## Ta₅In₅Mo₂ in P4/mmm, No. 123
ML-r²SCAN results
total density of states (TDOS) at EF: 0.546 per eV per atom

## SrCaAg₂Tl₂ in P3̄m1, No. 164
ML-r²SCAN results
total density of states (TDOS) at EF: 0.508 per eV per atom

## Zn₂Cu₆NiAu₃ in I4̄2m, No. 121
ML-r²SCAN results
total density of states (TDOS) at EF: 0.310 per eV per atom

## HfNiSi₃ in Cmmm, No. 65
ML-r²SCAN results
total density of states (TDOS) at EF: 0.194 per eV per atom